BeSi2B2 [P63mc]
functional: ML-r2SCANh
remark: without LO-TO splitting
ω_max(Γ): 868 1/cm

AgAlOS(010) [Cc]
functional: ML-r2SCAN+rVV10
surface energy per unit area: 0.94 J m-2

LiCuAl2S4 [P21/c]
functional: ML-HSEsol
ε∞: 4.47

Y3Au2Se5 [P-3m1]
functional: ML-r2SCAN+rVV10
predicted bandgap: 0.00 eV